crystal; space group; theory; second-order elastic constant C11 [GPa]
tetragonal U₂Au₄La; I4/mmm; ML-r²SCAN; 141
rhombohedral BiSnInCaO₆; R3̄; ML-r²SCAN; 241
rhombohedral Mg₂BaLi₂Si₂; R3̄m; ML-r²SCAN; 98
orthorhombic Bi₄Sc₂Se₉; Fdd2; ML-r²SCAN+rVV10; 75
Sc4SnCBi; Cmcm; ML-r²SCAN; 168
Ca3YNb3V2Si7; Pmm2; ML-r²SCAN; 206
RaSbTaO6; P312; ML-r²SCAN; 209
Zr27TaSiS6F; P4/nmm; ML-r²SCAN+rVV10; 181
O3H3AgN2; P21/c; ML-r²SCAN+rVV10; 51
rhombohedral Mn₂CaGeO₆; R3; ML-r²SCAN; 304
tetragonal VCo₈Sb₁₆Ru₇; I4/m; ML-r²SCAN; 237
rhombohedral TlCsO₂; R3̄m; ML-r²SCAN; 136
orthorhombic Fe₃V₄C; Pmmm; ML-r²SCAN; 275
cubic CdV₇S₉O₃; Im3̄; ML-r²SCAN+U; 153
C16H18N4Na2O12Nb2; P-1; ML-r²SCAN+rVV10; 37
orthorhombic Co₂MnYb₂O₈; Pnna; ML-r²SCAN+U; 291